CdIn [Pm$\bar{3}$m] | ML-DFT (r2SCAN) | ρ(300 K) 9.8 μΩ cm
Sr3Ta4O12 [Im-3] | ML-DFT (r2SCAN) | ρ(300 K) 14.6 μΩ cm
Nb$_{2}$TiC$_{3}$ [P$\bar{3}$m1] | ML-DFT (r2SCAN) | ρ(300 K) 26.1 μΩ cm
Ca2N [R-3m] | ML-DFT (PBEsol) | ρ(300 K) 9.1 μΩ cm
Cu$_{3}$FeZn$_{3}$Mn$_{6}$O$_{16}$ [Cm] | ML-DFT (PBEsol) | ρ(300 K) 83 μΩ cm
Ca2Pt3Ga4Si [P-4m2] | ML-DFT (PBEsol) | ρ(300 K) 29.9 μΩ cm
TaC$_{3}$ [P$\bar{6}$m2] | ML-DFT (r2SCAN) | ρ(300 K) 20.6 μΩ cm
Zr2Hg3Ga [P-6m2] | ML-DFT (r2SCAN) | ρ(300 K) 63 μΩ cm
PdTiZr [P4/nmm] | ML-PBEsol+SOC | ρ(300 K) 27.0 μΩ cm
BeCu$_{2}$Ni$_{2}$Lu [Cmmm] | ML-DFT (r2SCAN) | ρ(300 K) 9.6 μΩ cm
Hf$_{2}$NbC [Cmcm] | ML-DFT (r2SCAN) | ρ(300 K) 34.9 μΩ cm
Hf2Co3Al [P63/mmc] | ML-DFT (r2SCAN) | ρ(300 K) 54 μΩ cm
Rh$_{5}$Ni$_{3}$Cu$_{2}$Sr$_{6}$ [Pm] | ML-DFT (r2SCAN) | ρ(300 K) 47 μΩ cm
Tb$_{2}$Ni$_{6}$GeAl$_{8}$Si [Cmmm] | ML-DFT (r2SCAN) | ρ(300 K) 12.6 μΩ cm
Ca7La9Tl2Bi10 [P-1] | ML-DFT (PBEsol) | ρ(300 K) 166 μΩ cm
Sn$_{3}$PtCa$_{2}$ [R3] | ML-DFT (r2SCAN) | ρ(300 K) 61 μΩ cm
Fe$_{4}$Co$_{3}$LiSi$_{14}$ [R3] | ML-DFT (PBEsol) | ρ(300 K) 54 μΩ cm
EuMg2Ge2 [I4/mmm] | ML-DFT (PBEsol) | ρ(300 K) 33.6 μΩ cm
Mg$_{2}$Hf$_{3}$C$_{4}$ [R$\bar{3}$m] | ML-DFT (r2SCAN) | ρ(300 K) 26.1 μΩ cm
Fe$_{21}$Ga$_{3}$NbP$_{7}$ [P$\bar{6}$m2] | ML-DFT (PBEsol) | ρ(300 K) 115 μΩ cm
CuNi$_{2}$Fe [Pmmm] | ML-DFT (r2SCAN) | ρ(300 K) 3.06 μΩ cm
TiNb2NiS6 [P2/m] | ML-DFT (r2SCAN) | ρ(300 K) 120 μΩ cm
Ru$_{5}$Ni$_{7}$Ta$_{3}$Mg$_{6}$ [P6$_{3}$mc] | ML-DFT (r2SCAN) | ρ(300 K) 66 μΩ cm
Ag5ZnP [P4/mmm] | ML-DFT (r2SCAN) | ρ(300 K) 11.4 μΩ cm
Ti3B2 [R3m] | ML-DFT (r2SCAN) | ρ(300 K) 38.1 μΩ cm
Hf2B3 [R-3m] | ML-PBEsol+SOC | ρ(300 K) 10.3 μΩ cm
MgVSi [Cmcm] | ML-DFT (r2SCAN) | ρ(300 K) 26.4 μΩ cm
Zr3InC [Cmcm] | ML-DFT (r2SCAN) | ρ(300 K) 36.2 μΩ cm
Al$_{4}$Ga$_{3}$Zn [Imm2] | ML-DFT (PBEsol) | ρ(300 K) 6.1 μΩ cm
AuTiP [P3] | ML-DFT (r2SCAN) | ρ(300 K) 76 μΩ cm
Ru$_{4}$Fe$_{2}$Ga$_{6}$Ta$_{2}$Ho [Pm] | ML-DFT (r2SCAN) | ρ(300 K) 88 μΩ cm
BeGe$_{6}$ [Cmmm] | ML-DFT (r2SCAN) | ρ(300 K) 26.2 μΩ cm